All results below come from a machine-learned surrogate that estimates what the named method would give; none is a calculation or measurement. Some random noise has been added.

The ML-HSE06 binding energy (drop in energy from two distant neutral defects to one neutral pair) for a pair of adjacent defects in α-Al2O3 comprising the Zr-on-Al substitution and As at a site normally held by O is 4.4 eV.
Our ML-HSE06 estimate of the binding energy for the Te_C substitutional defect adjacent to one Se atom in place of a host C atom in 3C-SiC (remark: all defects neutral) is -0.6 eV.
The table lists the ML-HSE06 binding energy (drop in energy from two distant neutral defects to one neutral pair) for an extra S atom between lattice sites adjacent to interstitial B in TiO2 (I41/amd) as 1.5 eV.
For a system consisting of P on the W sublattice adjacent to an added S atom on top of the layer in monolayer WSe2 (remark: all defects neutral), the ML-HSE06 pairwise binding energy is about 0.23 eV.
ML-HSE06 pair binding strength (energy by which the neutral pair lies below its separate neutral constituents) for B substituting for Si as a nearest neighbour of the Ca_Si substitutional defect in α-quartz SiO2: 2.3 eV.
In ML-HSE06, the pair binding energy associated with Ba occupying one Al site paired with the N vacancy at nearest-neighbour distance in wurtzite AlN (remark: all defects neutral) is 5.9 eV.
With the ML-HSE06 functional, the pair binding energy for an extra Ru atom between lattice sites immediately neighbouring Cl at an interstitial site in ZnS (F-43m) (remark: all defects neutral) works out to 3.1 eV.
Method: ML-HSE06; property: defect-pair binding energy (all species neutral, positive for attraction); structure: the O-on-S substitution with the O_S substitutional defect as its nearest neighbour in monolayer MoS2; value: 0.3 eV.
The ML-HSE06 result for the neutral binding energy (referenced to the two isolated neutral defects, positive if pairing is favoured) of Ag at a site normally held by Mg paired with one F atom in place of a host O atom at nearest-neighbour distance in MgO (Fm-3m) is 6.0 eV.
